Formula; Space group; System; Functional; Remark; Result
amorphous InAlPOx (In:Al:P = 72:14:14); -; -; ML-r2SCAN+rVV10; a learned potential made the glass; ΔE_f -2.1 eV per atom
crystalline ZrTiN2 deposited on amorphous alumina; -; -; ML-r2SCAN; a learned potential made the glass; work per unit area to separate the interface without relaxation 1.6 J/m^2
O26 P2 Sc2 Te6 Ti3; P21; -; ML-rev-vdW-DF2; -; E_f -2.1 eV per atom
Ba1 S6 Sb2 Sc1; P21/c; -; ML-r2SCAN+rVV10; -; effective mass (holes) 1.4 m0
monolayer HfS2 on TiSe2; -; -; ML-r2SCAN+rVV10 with HSE06 band edges; this method failed a lab check; electron Schottky barrier 0.6 eV
Bi1 K1 O5 S1(120); I-4; -; ML-r2SCAN+rVV10; -; ionization potential 6.3 eV
Cl4 Hf1 I2 Tl2; C2/m; -; ML-r2SCAN+rVV10; -; effective mass (holes) 1.3 m0
barium indium vanadium fluoride BaInVF6; P3m1; (0001)-oriented surface; ML-r2SCAN+rVV10; -; ionization potential 4.8 eV
palladium (001) in contact with wolframite-type indium tantalate (010); -; -; ML-r2SCAN+rVV10 with HSE06 band edges; -; electron Schottky barrier 2.3 eV
titanium manganese cobalt boride Ti3MnCo2B4; Amm2; -; ML-r2SCAN; -; ħω_p 2.7 eV
amorphous Ge–Si–Te–Se (6 at.% Ge, 7 at.% Si, 71 at.% Te and 16 at.% Se); -; -; ML-r2SCAN+rVV10; a learned potential made the glass; density 5.2 g/cc
Ag2 Cs2 Hf1 O24 Po1 Te6; P-1; -; ML-r2SCAN; -; conduction-band effective mass 0.6 m0
amorphous In40Ag35Zn20Sn5 oxide; -; -; ML-r2SCAN+rVV10; a learned potential made the glass; density 6.9 g/cc
Ti-Zn compound TiZn16; Cmcm; -; ML-r2SCAN; -; E_f 0.0 eV per atom
As1 K1 O8 V2; P-3; -; ML-r2SCAN; -; effective mass (holes) 5 m0
As2 Cl4 Hg4 Zn1; I-4; -; ML-r2SCAN+rVV10; -; E_f -0.6 eV per atom